Rough figures, taken from calculations and perturbed at random

crystal & space group & case & method & remark & result \\
\hline
aluminum oxide & C2/m, no. 12 & migration of the Ar interstitial, θ-phase, net charge 0 & approximate r2SCAN meta-GGA & - & migration barrier height along [0 1 0] 0.18 eV \\
ZnS & F-43m & Cl migration by the vacancy mechanism, zinc-blende, on S's site, paired with a vacancy of S, charge +3 & approximate r2SCAN meta-GGA & The guest and the vacancy have formal charges of one sign, so they may repel, and be kept together only by the definition & E$_{mig}$ for 3D diffusion 1.5 eV \\
CaF2 & Fm-3m & Cr migration by the interstitial mechanism, fluorite-type, charge +3, unpaired electrons: 3 & approximate r2SCAN meta-GGA & - & E$_{mig}$ for 3D diffusion 2 eV \\
hafnium orthosilicate & I4$_1$/amd, no. 141 & migration of the Ge interstitial, zircon-type, net charge 0 & approximate HSE06 hybrid DFT & The lowest form's or the saddle's largest moves, in the smaller cell and then in HSE06, add up to over 0.8 Å, so HSE06's value is less sure & migration barrier height along [0 0 1] 0.58 eV \\
magnesia & Fm$\bar{3}$m, no. 225 & migration of the Pt interstitial, rock-salt, doubly positive & approximate r2SCAN meta-GGA & - & E$_{mig}$ for 3D diffusion 1.19 eV \\
zinc telluride & F$\bar{4}$3m, no. 216 & vacancy-assisted diffusion of substitutional Al on Zn sites, zinc-blende, singly negative & approximate HSE06 hybrid DFT & - & E$_{mig}$ for 3D diffusion 1.5 eV \\
zinc(II) selenide & F$\bar{4}$3m, no. 216 & migration of the C interstitial, zinc-blende, net charge 0, unpaired electrons: 2 & approximate r2SCAN meta-GGA & If the spin changes on the way, to 0 unpaired electrons, the barrier in r2SCAN could be as low as 0.99 eV; If the spin changes on the way, to 0 unpaired electrons, the barrier in HSE06 could be as low as 0.88 eV; In r2SCAN, in the smaller cell, this record's own spin lies at only 0.86 eV at the highest saddle of the path with 0 unpaired electrons & E$_{mig}$ for 3D diffusion 1.76 eV \\
SnO & P4/nmm & Mo migration by the interstitial mechanism, tetragonal, charge +2, unpaired electrons: 2 & approximate r2SCAN meta-GGA & The search reached its limit of time before it had tried every likely hop, so a lower path is likelier than usual & 2D migration barrier in the (0 0 1) plane 1.34 eV \\
gallium(III) oxide & C2/m, no. 12 & migration of the Pd interstitial, β-phase, net charge 0 & approximate r2SCAN meta-GGA & - & migration barrier height along [0 1 0] 0.34 eV \\
beryllia & P6$_3$mc, no. 186 & migration of the H interstitial, wurtzite, singly positive & approximate r2SCAN meta-GGA & - & 2D migration barrier in the (0 0 1) plane 0.93 eV \\
tantalum monocarbide & Fm$\bar{3}$m, no. 225 & migration of the O interstitial, rock-salt & approximate r2SCAN meta-GGA & - & E$_{mig}$ for 3D diffusion 1.04 eV \\
indium(III) phosphide & F$\bar{4}$3m, no. 216 & vacancy-assisted diffusion of substitutional Sn on In sites, zinc-blende, doubly negative & approximate r2SCAN meta-GGA & - & E$_{mig}$ for 3D diffusion 2.17 eV \\
SiC & P63mc & Ga migration by the interstitial mechanism, 4H, charge +1 & approximate HSE06 hybrid DFT & - & 2D migration barrier in the (0 0 1) plane 1.66 eV \\
HfO2 & Pca21 & Pd migration by the interstitial mechanism, polar orthorhombic, charge +2 & approximate HSE06 hybrid DFT & - & migration barrier height along [0 0 1] 2.53 eV \\
STO & I4/mcm, no. 140 & migration of the Ni interstitial, tetragonal, doubly positive & approximate HSE06 hybrid DFT & At the highest saddle the closed shell isn't the lowest electronic state; If the spin changes on the way, to 2 unpaired electrons, the barrier in r2SCAN could be as low as 1.77 eV; If the spin changes on the way, to 2 unpaired electrons, the barrier in HSE06 could be as low as 1.78 eV & E$_{mig}$ for 3D diffusion 3.21 eV \\